formula & space group & method & result \\
\hline
monoclinic TlCr$_{4}$VS$_{8}$ & Cm & ML-r2SCAN & electronic permittivity 9.9 \\
Ca4AsSbTe & Cmcm & ML-r2SCAN and r2SCAN+rVV10 & electronic permittivity 7.63 \\
monoclinic VCrSbO$_{4}$F$_{3}$ & C2 & ML-r2SCAN & electronic permittivity 4.61 \\
cubic Al$_{6}$Co$_{3}$SiO$_{14}$ & Fd$\bar{3}$m & ML-r2SCAN & electronic permittivity by r2SCAN 3.55 \\
LaGaO3 & P21/m & ML-HSE06 & electronic permittivity 3.54 \\
DyAuH2 & R-3m & ML-r2SCAN & electronic permittivity by r2SCAN 11.6 \\
Cd8(NH2)3(OH)2F11 & P1 & ML-r2SCAN & electronic permittivity by r2SCAN 2.86 \\
monoclinic C$_{4}$H$_{4}$MnN$_{8}$O$_{2}$ & P2$_{1}$/c & ML-r2SCAN & electronic permittivity 3.18 \\
trigonal Rb$_{3}$As$_{5}$O$_{9}$ & P31m & ML-HSE06 & electronic permittivity 2.82 \\
BaYO(BO3) & Pnma & ML-r2SCAN & electronic permittivity 3.36 \\
CsKCd2Sb2 & P-3m1 & ML-r2SCAN & electronic permittivity by r2SCAN 10.0 \\
monoclinic NdCrO$_{3}$ & P2$_{1}$/m & ML-r2SCAN & electronic permittivity 5.18 \\
hexagonal Na$_{6}$BeO$_{4}$ & P6$_{3}$mc & ML-r2SCAN & electronic permittivity by r2SCAN 2.77 \\
trigonal ZrVCl$_{6}$ & P$\bar{3}$1m & ML-r2SCAN & electronic permittivity by r2SCAN 3.64 \\
RaCaTi4Cd2O12 & P4/mmm & ML-r2SCAN & electronic permittivity by r2SCAN 6.08 \\
La2Ta3Nb2Bi3O20 & Pnna & ML-r2SCANh & electronic permittivity 5.05 \\